Rough figures, taken from calculations and perturbed at random.

Next is N(O)–S(O) in β-Ga₂O₃ (C2/m, No. 12) (remark: N_O–S_O(+5) may not be converged; the host may rearrange around N_O–S_O(+5)), where approximate HSE puts the transition level (+3/+5) above Ev at 0.55 eV.
[approximate r²SCAN] The W_sep (unrelaxed) for ZrO₂ with a largely disordered Y₃Mg overlayer (remark: a learned potential made the glass) is 4.9 J m-2.
Entry for Hfᵢ diffusion in orthorhombic YF₃ (Pnma, No. 62, 4+ charge state) (remark: The lowest form's or the saddle's largest moves, in the smaller cell and then in HSE06, add up to over 0.8 Å, so HSE06's value is less sure): approximate HSE migration energy along [0 1 0] = about 1.2 eV.
The Em (3D) obtained with approximate HSE for Siᵢ diffusion in bixbyite In₂O₃ (Ia3̄, No. 206, 4+ charge state) is about 2.39 eV.
The short answer is that the approximate HSE pair binding energy for neutral pair from neutral constituents (positive if bound) for Mg(B)–Hᵢ in h-BN (P6₃/mmc, No. 194) is about 5.2 eV.
In this work, the upper bound on the 3D migration barrier for Ptᵢ diffusion in α-quartz SiO₂ (P3₂21, No. 154, 2+ charge state) at the approximate r²SCAN level is about 2.2 eV.
Our approximate HSE estimate of the energy change on moving the impurity from bulk germanium to the interface for the GaAs/Ge(110) heterojunction with Br incorporated interstitially at the interface (1.46×10¹⁴ cm⁻²) (remark: another sort of site lies lower) is about -0.24 eV.
